Neural-network predictions for known or invented materials (not calculations):

According to ML-r²SCAN+rVV10 with HSE06 band edges, cubic SrZrO3 (100)/SiO2 (001) (I-42d) has a valence band offset (SrZrO3 relative to SiO2) of 2.41 eV.